Estimated by a model fitted to DFT

| Compound | Theory | Remark | Result |
|---|---|---|---|
| film of antiperovskite Ti3AlC(110) on cubic CdSe(110) | ML-estimated r2SCAN+rVV10 | this method failed a lab check: work of separation | ideal work of separation (W_sep) 2.65 J/m2 |
| Zr(0001)/MoB(112) (α-MoB structure) interface | ML-estimated r2SCAN+rVV10 | this method has passed no lab check, and failed one on pairs that react | separation work 4.38 J/m2 |
| film of β-Co(111) on rutile-type IrO2(110) | ML-estimated r2SCAN+rVV10 | - | ideal work of separation (W_sep) 2.75 J/m2 |
| film of cubic AcH2(110) on rhombohedral LaAlO3(11-20) | ML-estimated r2SCAN+rVV10 | this method failed a lab check: work of separation | ideal work of separation (W_sep) 1.16 J/m2 |
| film of orthorhombic InOF(011) on tetragonal CuGaSe2(110) | ML-estimated r2SCAN+rVV10 | - | ideal work of separation (W_sep) 0.61 J/m2 |
| film of face-centered cubic Rh(110) on tetragonal Cu2CdSiTe4(103) | ML-estimated r2SCAN+rVV10 | this method failed a lab check: work of separation | ideal work of separation (W_sep) 3.04 J/m2 |
| film of cubic C(100) on monoclinic LaNbO4(110) | ML-estimated r2SCAN+rVV10 | - | ideal work of separation (W_sep) 0.98 J/m2 |
| P63/mmc Ti2GaN(0001) on Ama2 Sr2SnS4(100) | ML-estimated r2SCAN+rVV10 | this method failed a lab check: work of separation | ideal work of separation (W_sep) 2.83 J/m2 |
| film of tetragonal CoGa3(111) on rhombohedral Sb2Te3(0001) | ML-estimated r2SCAN+rVV10 | this method failed a lab check: work of separation | ideal work of separation (W_sep) 0.72 J/m2 |
| film of orthorhombic ZrPtGe(001) on tetragonal Hf2Si(001) | ML-estimated r2SCAN+rVV10 | - | ideal work of separation (W_sep) 4.11 J/m2 |
| P-62m Pt2Ge(10-10) on P6/mmm SrAg5(0001) | ML-estimated r2SCAN+rVV10 | - | ideal work of separation (W_sep) 2.58 J/m2 |
| Fm-3m Co2MnSi(111) on P63/mmc ScTe(10-10) | ML-estimated r2SCAN+rVV10 | - | ideal work of separation (W_sep) 2.03 J/m2 |